Estimated by a model fitted to DFT

formula & symmetry & system & functional & result \\
\hline
α-quartz SiO2 & P3221 & Ge on Si's site next to interstitial C & ML-predicted hybrid DFT (HSE06) & E$_b$ for (Ge$_\text{Si}$-C$_\text{i}$)[+] formed from Ge$_\text{Si}$[0] + C$_\text{i}$[+] (positive = bound) 0.28 eV \\
monoclinic hafnium dioxide & P2$_1$/c, No. 14 & (Be$_\text{Hf}$ + La$_\text{Hf}$) complex & ML-hybrid DFT (HSE06) & E$_b$ for (Be$_\text{Hf}$-La$_\text{Hf}$)[2+] formed from Be$_\text{Hf}$[+] + La$_\text{Hf}$[+] (positive = bound) 1.54 eV \\
wurtzite zinc monoxide & - & (C$_\text{Zn}$ + Mn$_\text{i}$) complex & surrogate hybrid DFT (HSE06) & E$_b$ for (C$_\text{Zn}$-Mn$_\text{i}$)[2+] formed from C$_\text{Zn}$[2+] + Mn$_\text{i}$[0] (positive = bound) 1.66 eV \\
theta-aluminium oxide & - & (C$_\text{O}$ + Ga$_\text{O}$) complex & ML-predicted hybrid DFT (HSE06) & E$_b$ for (C$_\text{O}$-Ga$_\text{O}$)[3-] formed from C$_\text{O}$[2-] + Ga$_\text{O}$[-] (positive = bound) 0.08 eV \\
hexagonal gallium mononitride & - & (Ga$_\text{i}$ + H$_\text{i}$) complex & ML-predicted hybrid DFT (HSE06) & E$_b$ for Fermi level at the conduction band minimum (positive = bound) 1.77 eV \\
4H-SiC & P63mc & P on Si's site next to interstitial Cu & estimated hybrid DFT (HSE06) & E$_b$ for Fermi level at the valence band maximum (positive = bound) -0.42 eV \\
β-Ga2O3 & C2/m & interstitial C next to interstitial H & ML-predicted hybrid DFT (HSE06) & E$_b$ for neutral defects (positive = bound) 0.78 eV \\